Surrogate-model predictions

orthorhombic Ag₂GeS₃(110)/cubic Ca₃PN(100) was studied in estimated r²SCAN+rVV10, where its work of separation equals 1.46 J/m^2.